Every entry in this file is a machine-learned estimate of what the listed functional would return, not a calculated or measured result. Some random noise has been added.

Evaluating the complex binding energy (sum of the two neutral formation energies minus that of the neutral pair) for the 1NN complex of Zr at an interstitial site with interstitial Au in zinc-blende GaSb with ML-estimated HSE06 gives 0.8 eV.
With exchange and correlation described by ML-estimated HSE06, the pair binding energy for a single Pd atom replacing N and substitutional Sb on the Si site on neighbouring sites in orthorhombic Si2N2O (remark: all defects neutral) is 5.0 eV.
According to ML-estimated HSE06, the binding energy (energy released when two neutral defects form a neutral pair) for the Sc_i defect as a nearest neighbour of W at a site normally held by Ce in fluorite CeO2 equals 1.3 eV.
Method: ML-estimated HSE06; property: neutral-pair binding energy; structure: Sn at a site normally held by Ca and substitutional vanadium on the Ca site in adjacent positions in the CaF2 (Fm-3m) lattice; value: 1.59 eV.
In this work, the neutral-state binding energy for a single Mn interstitial immediately neighbouring one Hf atom in an interstitial position in zircon, ZrSiO4 at the ML-estimated HSE06 level is about 0.7 eV.
System: one Re atom in place of a host Ga atom in the first coordination shell of substitutional N on the As site in GaAs (F-43m); functional: ML-estimated HSE06; binding energy (energy released when two neutral defects form a neutral pair): 0.7 eV.
The binding energy (neutral pair relative to its separate neutral parts, positive if bound) that ML-estimated HSE06 assigns to the O monovacancy in Ga2O3 after capturing an extra S atom between lattice sites is 5.59 eV.
Within ML-estimated HSE06, the pair binding energy for Ru at a site normally held by Zn directly beside substitutional F on the Se site in ZnSe (remark: all defects neutral) comes to 0.8 eV.
The ML-estimated HSE06 value of the binding energy (neutral pair relative to its separate neutral parts, positive if bound) for monolayer MoSe2 with the P_Se substitutional defect sitting right next to a single F adatom is 3.0 eV.
Checked the ML-estimated HSE06 binding energy (neutral pair relative to its separate neutral parts, positive if bound) for Pt substituting for W and Nb at an interstitial site side by side in WSe2 (P63/mmc) and got 3.32 eV.
Applied to a pair of adjacent defects in SiC (F-43m) comprising the Fe_i defect and a single Cr atom replacing Si (remark: all defects neutral), ML-estimated HSE06 gives the pairwise binding energy as 2.9 eV.
